Rough figures, taken from calculations and perturbed at random

Task: estimate the approximate HSE06 result for N on Se's site next to N on Se's site in 2H-WSe2 [P63/mmc] (remark: N_Se–N_Se(-1) has its parts in two layers; N_Se–N_Se(-2) has its parts in two layers).
Answer: (−1/−2) CTL above the VBM 0.83 eV

Task: estimate the approximate HSE06 result for Al on Ga's site next to interstitial N in wurtzite GaN [P63mc].
Answer: (+2/+1) CTL above the VBM 0.11 eV

Q: What does approximate HSE06 give for a substitutional lanthanum impurity at the hafnium site next to a substitutional tantalum impurity at the hafnium site in o-hafnium oxide [Pca21]?
A: The (+1/0) CTL above the VBM is 0.61 eV.

Task: estimate the approximate HSE06 result for a missing oxygen atom next to a missing zirconium atom in monoclinic zirconia (remark: the host may rearrange around v_O–v_Zr(+2); a lower state of v_O–v_Zr(+2) may be missing; the host may rearrange around v_O–v_Zr(+1)).
Answer: (+2/+1) CTL above the VBM 0.47 eV

Task: estimate the approximate HSE06 result for a substitutional lithium impurity at the zinc site next to a substitutional tin impurity at the gallium site in InGaZnO4 (IGZO) [P2/m] (an ordered alloy).
Answer: (+2/+1) CTL above the VBM 0.01 eV

Q: What does approximate HSE06 give for Hf on Ga's site next to a vacancy of O in β-Ga2O3 [C2/m] (remark: at or just beyond a band edge in HSE06)?
A: The (+1/0) CTL above the VBM is 4.67 eV.

Task: estimate the approximate HSE06 result for a substitutional fluorine impurity at the oxygen site next to a missing oxygen atom in Si2N2O (disilicon dinitride oxide) [Cmc21] (remark: at or just beyond a band edge in HSE06).
Answer: (−2/−3) CTL above the VBM 7.21 eV

Q: What does approximate HSE06 give for a substitutional nitrogen impurity at the oxygen site next to a substitutional yttrium impurity at the germanium site in quartz-type germanium dioxide (remark: N_O–Y_Ge(+3) can rearrange into a lower defect; N_O–Y_Ge(+3) may not be converged; N_O–Y_Ge can rearrange into a lower defect; the host may rearrange around N_O–Y_Ge(+2); a lower state of N_O–Y_Ge(+3) may be missing)?
A: The (+3/+2) CTL above the VBM is -0.05 eV.

Q: What does approximate HSE06 give for a substitutional chlorine impurity at the tellurium site next to hydrogen in an interstitial position in ZnTe (zinc telluride)?
A: The (+2/0) CTL above the VBM is 0.11 eV.

Q: What does approximate HSE06 give for N on O's site in ZrSiO4 [I41/amd]?
A: The (+2/+1) CTL above the VBM is 1.45 eV.

Task: estimate the approximate HSE06 result for a substitutional hafnium impurity at the aluminum site next to a substitutional oxygen impurity at the nitrogen site in AlN (aluminum nitride).
Answer: (0/−1) CTL above the VBM 4.88 eV

Q: What does approximate HSE06 give for N on O's site next to Sr on La's site in rhombohedral LaAlO3 [R-3c] (remark: the host may rearrange around N_O–Sr_La(+1))?
A: The (+2/+1) CTL above the VBM is 0.96 eV.

Q: What does approximate HSE06 give for a substitutional scandium impurity at the hafnium site in ordered Hf0.5Zr0.5O2 [Pc] (an ordered alloy)?
A: The (0/−1) CTL above the VBM is 0.7 eV.

Q: What does approximate HSE06 give for C on Si's site next to a vacancy of Si in α-quartz SiO2 [P3221] (remark: C_Si–v_Si(-2) has rearranged away from the named sites; the host may rearrange around C_Si–v_Si(-2); C_Si–v_Si(-2) may not be converged; C_Si–v_Si(-3) may not be converged; C_Si–v_Si can rearrange into a lower defect)?
A: The (−2/−3) CTL above the VBM is 5.47 eV.

Q: What does approximate HSE06 give for a substitutional carbon impurity at the oxygen site next to a missing oxygen atom in α-alumina (remark: C_O–v_O(+4) may not be converged)?
A: The (+4/+2) CTL above the VBM is 2.61 eV.

Q: What does approximate HSE06 give for a missing silicon atom in zircon-type hafnium silicate (remark: v_Si(-4) may not be converged; v_Si can rearrange into a lower defect)?
A: The (−1/−4) CTL above the VBM is 2.8 eV.

Task: estimate the approximate HSE06 result for Se on P's site next to Sn on In's site in zinc-blende InP [F-43m].
Answer: (+2/+1) CTL above the VBM 0.99 eV

Task: estimate the approximate HSE06 result for a substitutional carbon impurity at the sulfur site next to a missing molybdenum atom in molybdenite (molybdenum disulfide) [P63/mmc] (remark: C_S–v_Mo can rearrange into a lower defect).
Answer: (0/−1) CTL above the VBM 0.81 eV